ML estimates for real and hypothetical materials:

Formula & Space group & Theory & Bulk modulus [GPa] \\
\hline
MgHg4TeSe4 & I-4, no. 82 & ML-r²SCAN+rVV10 & 50 \\
WMo3S4Se4 & P3m1, no. 156 & ML-r²SCAN+rVV10 & 56 \\